Estimated by a model fitted to DFT

Task: estimate the surrogate HSE06 result for substitutional zirconium on the gallium sublattice next to interstitial chlorine in zinc-blende GaP in F-43m.
Answer: complex binding energy for total charge -1 0.68 eV

Q: What does estimated HSE06 give for a nearest-neighbor pair of an extra, interstitial Be atom and a Hf_Y substitution in bixbyite Y2O3 (remark: shallow levels aren't counted)?
A: The ε(0/-1) referenced to the valence band edge is 5.43 eV.

Q: What does surrogate HSE06 give for the first-neighbour pair formed by Sn at a site normally held by Al and a single Ge atom replacing Al in wurtzite AlN?
A: The binding energy of the 0 complex is 0.68 eV.

Q: What does ML-predicted HSE06 give for a nearest-neighbor pair of a sulfur atom occupying an oxygen site and a Li_Be substitution in wurtzite BeO?
A: The fixed-charge binding energy (q = +2) is 2.16 eV.

Task: estimate the ML-predicted HSE06 result for Be substituting for La and Mg on the La sublattice side by side in hexagonal La2O3.
Answer: energy gain upon Be_La(+1) + Mg_La(-1) → Be_La–Mg_La(0) 0.58 eV

Task: estimate the surrogate HSE06 result for a nearest-neighbor pair of Zn substituting for Si and Ge replacing a Si atom in 4H-SiC.
Answer: binding energy, neutral complex from neutral partners -0.05 eV

Q: What does estimated HSE06 give for an extra, interstitial O atom beside Sc on the Zr site in monoclinic ZrO2?
A: The binding energy (positive if they attract) (Sc_Zr(-1) + O_i(-2) → Sc_Zr–O_i(-3)) is -0.22 eV.

Task: estimate the ML-estimated HSE06 result for Cu occupying one Hf site adjacent to Ta on the Hf sublattice in monoclinic HfO2 in P21/c (remark: shallow levels aren't counted).
Answer: position of the 0/-1 level above the VBM 1.73 eV